# Estimates from a network trained on simulations for real and hypothetical materials (not calculations)

Calculations on AlRh on amorphous SiO2 with ML-r2SCAN (remark: a learned potential made the glass; this method failed a lab check) yield an EWF of 4.20 eV.
With ML-r2SCAN, we obtain for Pb₃Ba on a-SiO₂ (remark: a learned potential made the glass; this method failed a lab check) an EWF of 3.12 eV.
Calculations on largely disordered Be₃W on a-HfO₂, with 7 O/nm² at the interface with ML-r2SCAN (remark: a learned potential made the glass; this method failed a lab check) yield an EWF of 3.90 eV.
With ML-r2SCAN, we obtain for Hf₃Pb on a-HfSiO₄, with 4.5 O/nm² at the interface (remark: a learned potential made the glass; this method failed a lab check) an EWF of 4.00 eV.
With ML-r2SCAN, we obtain for Sc₃Be on a-Al₂O₃ (remark: a learned potential made the glass; this method failed a lab check) an EWF of 3.46 eV.
Calculations on TaTi on a-Al₂O₃, with 4.5 O/nm² at the interface with ML-r2SCAN (remark: a learned potential made the glass; this method failed a lab check) yield an EWF of 3.86 eV.
Calculations on crystalline HfSrN2 on amorphous Al2O3 with 7 O/nm² between them with ML-r2SCAN (remark: a learned potential made the glass; this method failed a lab check) yield an EWF of 4.03 eV.
With ML-r2SCAN, we obtain for crystalline Ca₃Ru on a-Al₂O₃, with 4.5 O/nm² at the interface (remark: a learned potential made the glass; this method failed a lab check) an EWF of 3.14 eV.
With ML-r2SCAN, we obtain for Zn₃Mo on a-SiO₂ (remark: a learned potential made the glass; this method failed a lab check) an EWF of 3.98 eV.
Calculations on largely disordered La₃Ru on a-Al₂O₃ with ML-r2SCAN (remark: a learned potential made the glass; this method failed a lab check) yield an EWF of 3.23 eV.
With ML-r2SCAN, we obtain for largely disordered Nb₃Ni on a-ZrO₂ (remark: a learned potential made the glass; this method failed a lab check) an EWF of 3.77 eV.
Calculations on largely disordered Os₃Ca on a-Al₂O₃ with ML-r2SCAN (remark: a learned potential made the glass; this method failed a lab check) yield an EWF of 3.59 eV.
Calculations on crystalline Hf3ScN4 on amorphous Al2O3 with 7 O/nm² between them with ML-r2SCAN (remark: a learned potential made the glass; this method failed a lab check) yield an EWF of 4.67 eV.
Calculations on largely disordered MoTl on a-HfSiO₄, with 4.5 O/nm² at the interface with ML-r2SCAN (remark: a learned potential made the glass; this method failed a lab check) yield an EWF of 4.72 eV.
With ML-r2SCAN, we obtain for Ba₃Mg on a-HfO₂ (remark: a learned potential made the glass; this method failed a lab check) an EWF of 3.24 eV.
Calculations on Al₃Pt on a-HfSiO₄ with ML-r2SCAN (remark: a learned potential made the glass; this method failed a lab check) yield an EWF of 3.95 eV.